# Learned estimates of DFT results for materials that may not exist (not first-principles results)

1. Pt3Ge(101)/Zr3GeO8(001) contact, coincidence cell 2: ML-r2SCAN+rVV10 with HSE06 band edges (remark: this method failed a lab check) n-type SBH 1.9 eV
2. RuAl(110)/MgF2(100) contact: ML-r2SCAN+rVV10 with HSE06 band edges (remark: this method failed a lab check) n-type SBH 2.9 eV